Machine-learning estimates, not calculations

crystal & theory & remark & result \\
\hline
ZrTe2 (0001) [P-3m1] grown on K2PtS2 (011) [Immm] & ML-estimated r2SCAN+rVV10 & this method failed a lab check: work of separation & interface separation energy 0.38 J m-2 \\
Fm-3m Rb2O(111) on R-3m AgScO2(0001) & ML-estimated r2SCAN+rVV10 & - & interface separation energy 1.66 J m-2 \\
Ni (111) on N-terminated Ti3AlN (001) & ML-estimated r2SCAN+rVV10 & this method has passed no lab check, and failed one on pairs that react & work of interfacial separation per unit area 3.77 J m-2 \\
NbGa3 (101) [I4/mmm] grown on Ti (0001) [P63/mmc] & ML-estimated r2SCAN+rVV10 & - & interface separation energy 4 J m-2 \\
Ag (100) [Fm-3m] grown on Mg2Ge (110) [Fm-3m] & ML-estimated r2SCAN+rVV10 & this method failed a lab check: work of separation & interface separation energy 1.62 J m-2 \\
Fm-3m LaH2(111) on R-3m RbErS2(0001) & ML-estimated r2SCAN+rVV10 & this method failed a lab check: work of separation & interface separation energy 0.2 J m-2 \\
PtSe2 (0001) [P-3m1] grown on YH2 (111) [Fm-3m] & ML-estimated r2SCAN+rVV10 & - & interface separation energy 1.7 J m-2 \\
YPt3 (111) [Pm-3m] grown on ZnO (11-20) [P63mc] & ML-estimated r2SCAN+rVV10 & this method failed a lab check: work of separation & interface separation energy 1.94 J m-2 \\
CoPt (101) [P4/mmm] grown on NbBO4 (110) [I41/amd] & ML-estimated r2SCAN+rVV10 & this method failed a lab check: work of separation & interface separation energy 1.39 J m-2 \\
PtGe2 (110) [Pnnm] grown on Zr3Te (101) [I-4] & ML-estimated r2SCAN+rVV10 & - & interface separation energy 2.61 J m-2 \\
RbAgO (110) [I4/mmm] grown on NaTmS2 (10-14) [R-3m] & ML-estimated r2SCAN+rVV10 & - & interface separation energy 0.57 J m-2 \\
I4/mcm Ta2B(001) on Pnnm RuP2(101) & ML-estimated r2SCAN+rVV10 & this method failed a lab check: work of separation & interface separation energy 5.4 J m-2 \\
CuAu3 (111) [Pm-3m] grown on C (0001) [P63/mmc] & ML-estimated r2SCAN+rVV10 & - & interface separation energy 0.45 J m-2 \\
Cr(110) on CaCO3(10−14) (calcite structure) & ML-estimated r2SCAN+rVV10 & this method failed a lab check: a work of adhesion's change between two substrates & work of interfacial separation per unit area 1.06 J m-2 \\
Cu (100) [Fm-3m] grown on TmIn3 (100) [Pm-3m] & ML-estimated r2SCAN+rVV10 & - & interface separation energy 2.52 J m-2 \\
YB2 (11-20) [P6/mmm] grown on SnSe (111) [Cmcm] & ML-estimated r2SCAN+rVV10 & this method failed a lab check: work of separation & interface separation energy 2.08 J m-2 \\